SrGeN$_{2}$ in Cmce by ML-r2SCAN -> r2SCAN band gap before spin-orbit correction 2.71 eV
I$_{8}$H$_{20}$P$_{4}$O$_{12}$ in P$\bar{1}$ by ML-r2SCAN -> r2SCAN band gap before spin-orbit correction 3.55 eV
RbCs$_{2}$PO$_{4}$ in P2$_{1}$/m by ML-r2SCAN -> r2SCAN band gap before spin-orbit correction 4.69 eV
C$_{13}$H$_{10}$BrCl$_{3}$O in Pnnm by ML-r2SCAN -> r2SCAN band gap before spin-orbit correction 3.22 eV
P$_{2}$O$_{3}$F$_{4}$ in Pcca by ML-r2SCAN -> r2SCAN band gap before spin-orbit correction 6.92 eV
barium iridium iodide (Ba$_{3}$Ir$_{2}$I$_{12}$) in I$\bar{4}$ by ML-r2SCAN -> r2SCAN band gap before spin-orbit correction 1.35 eV
AgMn$_{2}$ScRaF$_{10}$ in P$\bar{3}$1c by ML-r2SCAN -> r2SCAN band gap before spin-orbit correction 3.09 eV
La$_{2}$K$_{2}$Si$_{3}$O$_{10}$ in Pa$\bar{3}$ by ML-r2SCAN -> r2SCAN band gap before spin-orbit correction 5.32 eV
ordered Cs$_{0.25}$K$_{0.75}$Cl in Cmmm by ML-r2SCAN -> r2SCAN band gap before spin-orbit correction 5.69 eV
Sn2(SeO4)(TeO3)2 in C2/c by ML-r2SCAN -> r2SCAN band gap before spin-orbit correction 3.50 eV
KCsAs$_{2}$Sb in P$\bar{1}$ by ML-r2SCAN -> r2SCAN band gap before spin-orbit correction 0.74 eV
InCu$_{2}$BSe$_{4}$ in I$\bar{4}$ by ML-r2SCAN -> r2SCAN band gap before spin-orbit correction 0.95 eV
C$_{8}$H$_{16}$Cl$_{2}$O$_{6}$Zn in P2$_{1}$/c by ML-r2SCAN -> r2SCAN band gap before spin-orbit correction 5.50 eV
ordered SnTe$_{0.5}$S$_{0.5}$ in P2$_{1}$/m by ML-r2SCAN -> r2SCAN band gap before spin-orbit correction 0.48 eV
GeSn$_{2}$O$_{6}$ in P1 by ML-r2SCAN -> r2SCAN band gap before spin-orbit correction 2.03 eV
calcium tantalum niobium oxide (CaTa$_{2}$Nb$_{2}$O$_{11}$) in P3m1 by ML-r2SCAN -> r2SCAN band gap before spin-orbit correction 3.24 eV
ordered CdTe$_{0.5}$S$_{0.5}$ in R$\bar{3}$c by ML-r2SCAN -> r2SCAN band gap before spin-orbit correction 0.45 eV
copper thallium gold oxide (CuTl$_{2}$AuO$_{2}$) in Pmmm by ML-r2SCAN -> r2SCAN band gap before spin-orbit correction 0.32 eV
Li$_{2}$TlBr$_{2}$Cl in Cmcm by ML-r2SCAN -> r2SCAN band gap before spin-orbit correction 4.22 eV
sodium tin fluoride (Na$_{3}$Sn$_{2}$F$_{9}$) in I$\bar{4}$3d by ML-r2SCAN -> r2SCAN band gap before spin-orbit correction 4.39 eV
Y$_{5}$BrSi$_{2}$O$_{13}$ in Pm by ML-r2SCAN -> r2SCAN band gap before spin-orbit correction 2.85 eV
CaB$_{2}$O$_{4}$-I by ML-r2SCAN -> r2SCAN band gap before spin-orbit correction 6.02 eV
Ca2CrN3 in P-1 by ML-r2SCAN -> r2SCAN band gap before spin-orbit correction 0.99 eV
Sc2WN4 in Pnma by ML-r2SCAN -> r2SCAN band gap before spin-orbit correction 2.19 eV